crystal  space group  case  method  remark  result
amorphous C45Al23N22H10 at 2.856 g/cm³  -  -  ML-r2SCAN+rVV10  a learned potential made the glass  formation energy -0.23 eV/atom
GaAs0.625Sb0.375/InP on GaAs(110)  -  -  ML-HSE06 with spin–orbit coupling  this method failed a lab check  hole barrier from the first layer into the second 0.77 eV
PtS(100) [P4_2/mmc] covered by BeS(110) [F-43m]  -  -  ML-r2SCAN+rVV10 with HSE06 band edges  -  valence offset (film less substrate) -1.58 eV
Cmc21 ZrGeTe4(010) on Pm-3m CsCl(110)  -  -  ML-r2SCAN+rVV10  this method failed a lab check  work of separation 0.22 J/m²
Ba2AgBi  Amm2  -  ML-r2SCAN+rVV10  -  bulk modulus 28.0 GPa
IrCuGe2  P2_1/m  -  ML-r2SCAN  -  shear modulus 68 GPa
La5MgIn3  P6_3/mcm  (11-22) slab  ML-r2SCAN  -  work function 3.16 eV
GaGe2Si4Sb  R3m  -  ML-r2SCAN  -  estimated band gap 0.10 eV
GeB13C2  Pbcn  -  ML-r2SCAN  -  estimated band gap 2.05 eV
MgMoOs2  Fm-3m  (100) surface  ML-r2SCAN  -  work function 3.91 eV
bismuth oxyselenide (Bi2O2Se)  C2/c  Sc incorporated on the O sublattice, in the growth that favours it most  ML-r2SCAN+rVV10 with HSE06 band edges  further charges may be stable  formation energy with Fermi level in mid gap 3.18 eV
TeO2–In2O3–Al2O3 glass (87 mol% TeO2, 9 mol% In2O3, 4 mol% Al2O3)  -  -  ML-r2SCAN with HSE06's shift  a learned potential made the glass; this method failed a lab check  estimated Tauc gap 3.66 eV